Neural-network predictions:

Task: estimate the ML-r2SCAN+rVV10 result for DyH2(111) [Fm-3m] with a PtCoO2(0001) [R-3m] overlayer (remark: this method failed a lab check).
Answer: W_sep 4.88 J/m²

Q: What does ML-r2SCAN give for Ga3Ag6GeRu3 (10-10) in P-3m1?
A: The surface formation energy is 1.19 J/m².